ML estimates for materials that may not exist (not simulated directly):

According to ML-r²SCAN+rVV10, a-HfO2-B2O3 (molar ratio 96.9:3.1) (remark: a learned potential made the glass) has an E-modulus of 148 GPa.
At the ML-r²SCAN+rVV10 level, a-SnO2-In2O3-Ga2O3 (28.6 mol% In2O3 and 7.5 mol% Ga2O3, balance SnO2) (remark: a learned potential made the glass) shows an E-modulus of 119 GPa.
At the ML-r²SCAN+rVV10 level, amorphous In57Te31Ag12 oxide (remark: a learned potential made the glass) shows an E-modulus of 73 GPa.
At the ML-r²SCAN+rVV10 level, a-Si0.58Ge0.42O1.58N0.28 (remark: a learned potential made the glass) shows an E-modulus of 73 GPa.
At the ML-DFT (r2SCAN) level, amorphous Al86Ta14 alloy (remark: a learned potential made the glass; the modulus is about 15% above a fully relaxed glass's) shows an E-modulus of 113 GPa.
According to ML-r²SCAN+rVV10, a-Sn0.78Zn0.16In0.06O1.81 (remark: a learned potential made the glass) has an E-modulus of 124 GPa.
At the ML-r²SCAN+rVV10 level, a-S49Sb27Te24 (remark: a learned potential made the glass) shows an E-modulus of 20.3 GPa.
According to ML-r²SCAN+rVV10, amorphous Sr48Si31Al21 oxide (remark: a learned potential made the glass) has an E-modulus of 67 GPa.
At the ML-DFT (r2SCAN) level, amorphous W70Cu18Ni12 alloy (remark: a learned potential made the glass; the modulus is about 15% above a fully relaxed glass's) shows an E-modulus of 193 GPa.
At the ML-r²SCAN+rVV10 level, a-SiO2-La2O3-Al2O3-Na2O (molar ratio 52.9:19.9:16.2:11) (remark: a learned potential made the glass) shows an E-modulus of 74 GPa.
At the ML-r²SCAN+rVV10 level, a-Si0.86Ba0.14O1.15N0.47 (remark: a learned potential made the glass) shows an E-modulus of 90 GPa.
According to ML-r²SCAN+rVV10, a-Se76In17Sb7 (remark: a learned potential made the glass) has an E-modulus of 21.6 GPa.
According to ML-r²SCAN+rVV10, a-Se67Ga19As14 (remark: a learned potential made the glass) has an E-modulus of 20.4 GPa.
According to ML-r²SCAN+rVV10, a-Bi2O3-GeO2-In2O3-MgO (molar ratio 30.9:51.8:12.9:4.3) (remark: a learned potential made the glass) has an E-modulus of 60 GPa.
According to ML-r²SCAN+rVV10, a-C75H20Al5 (density 1.831 g/cm³) (remark: a learned potential made the glass) has an E-modulus of 140 GPa.
According to ML-r²SCAN+rVV10, a-In2O3-Ga2O3-SnO2 (22.2 mol% Ga2O3 and 14.8 mol% SnO2, balance In2O3) (remark: a learned potential made the glass) has an E-modulus of 112 GPa.